Machine-learning estimates, not calculations

surrogate r²SCAN+rVV10 gives a Sr(10$\bar{1}$1)/Cu$_{3}$Ge(001) junction an ideal work of separation (W$_{sep}$) of 2 J m⁻². surrogate r²SCAN+rVV10 predicts that a Zr$_{2}$N$_{2}$S(0001)/AlGaN$_{2}$(100) [wurtzite (11-20)] junction has an ideal work of separation (W$_{sep}$) of 2.1 J m⁻². surrogate r²SCAN+rVV10 predicts that a SrTa$_{2}$O$_{6}$(100)/SrO(100) junction has an ideal work of separation (W$_{sep}$) of 0.9 J m⁻². surrogate r²SCAN+rVV10 predicts that C2/m Ga4GeO8(001) on Pm-3m SrZrO3(100) has an ideal work of separation (W$_{sep}$) of 1.7 J m⁻². surrogate r²SCAN+rVV10 predicts that P63/mcm Sc5Ge3(10-10) on P42/mnm MoO2(100) has an ideal work of separation (W$_{sep}$) of 3.3 J m⁻². surrogate r²SCAN+rVV10 predicts that a Co$_{2}$AlSi$_{2}$(11$\bar{2}$0)/Al(111) junction has an ideal work of separation (W$_{sep}$) of 2.6 J m⁻². surrogate r²SCAN+rVV10 predicts that a Ti(0001)/TiC(100) junction has an ideal work of separation (W$_{sep}$) of 4 J m⁻². surrogate r²SCAN+rVV10 gives Al(111) in contact with BaWO$_{4}$(101) (remark: this method failed a lab check: a work of adhesion's change between two substrates) a separation work of 0.6 J m⁻².